{"formula": "NaNiMnRuO6", "sg": "R3", "xc": "ML-r²SCAN+U", "incompressibility [GPa]": 145}
{"formula": "orthorhombic TiAgAsS₄ (110)", "sg": "Pna2₁, No. 33", "case": "from the bulk band edges", "xc": "ML-hybrid DFT (HSE06)", "VBM depth below vacuum [eV]": 6.22}
{"formula": "monoclinic SiSn₂Pd₃Se₃S₃", "sg": "Cc, No. 9", "case": "sulfur monovacancy", "xc": "ML-hybrid DFT (HSE06)", "remark": "further charges may be stable", "transition level ε(0/-) measured from the VBM [eV]": 0.81}
{"formula": "triclinic MoTi₂SiO₆", "sg": "P1, No. 1", "case": "at 300 K", "xc": "ML-r²SCAN+U", "lattice thermal conductivity without isotope scattering [W m-1 K-1]": 10.9}
{"formula": "Cu2MgSiTe2Se2", "sg": "C2", "xc": "ML-r²SCAN+rVV10", "hole effective mass [m₀]": 0.66}
{"formula": "amorphous Al₀.₄₆La₀.₂₇Si₀.₂₇O₁.₆₃₅", "xc": "an ML model of a learned potential", "mass density [g/cm^3]": 3.82}
{"formula": "Na2CuSi4O10", "sg": "P-1", "case": "neutral O vacancy, O-rich", "xc": "ML-DFT (r2SCAN)", "formation energy [eV]": 4.90}
{"formula": "monoclinic Y₂SiO₅(11-1) deposited on hexagonal WSe₂(0001)", "xc": "ML-r²SCAN+rVV10 with HSE06 band edges", "VBO (Y₂SiO₅ − WSe₂) [eV]": -1.91}
{"formula": "Li3Zn4NbS8", "sg": "P1", "case": "Nb vacancy, in the growth that favours it most", "xc": "ML-r²SCAN with HSE06 band edges", "remark": "further charges may be stable", "midgap formation energy [eV]": 2.38}
{"formula": "Rb3BiS3", "sg": "P213", "xc": "ML-r²SCAN+rVV10", "hole effective mass [m₀]": 15.6}
{"formula": "KBa2Br5", "sg": "Immm", "xc": "ML-r²SCAN+rVV10", "hole effective mass [m₀]": 2.78}
{"formula": "hexagonal CuLaGe", "sg": "P6₃mc, No. 186", "xc": "ML-DFT (r2SCAN)", "plasma frequency [eV]": 1.51}
{"formula": "Ba2Zr4Ge4Pt5Au", "sg": "P4/mcc", "xc": "ML-DFT (r2SCAN)", "plasma frequency [eV]": 2.55}
{"formula": "rhombohedral ferric oxide (10-14)", "sg": "R-3c, No. 167", "xc": "ML-r²SCAN+U+rVV10", "γ_surf [J/m2]": 1.70}
{"formula": "amorphous P₀.₆₉Al₀.₁₈Ge₀.₁₃O₂.₂₅₅", "xc": "ML-DFT (r2SCAN)", "remark": "a learned potential made the glass", "zero-frequency dielectric constant": 4.85}
{"formula": "trigonal Hf₅C₂", "sg": "P-3m1, No. 164", "case": "neutral carbon monovacancy, C-rich", "xc": "ML-DFT (r2SCAN)", "formation energy [eV]": 2.79}